Calculated results with some random noise added

Compound  Case  Method  E_bind for Si_Hf′ + W_Hf′ -> (Si_Hf–W_Hf)′′ (energy cost of separating the pair) [eV]
monoclinic hafnium dioxide  defect pair of W at the Hf position and Si at the Hf position  approximate hybrid DFT (HSE06)  -0.03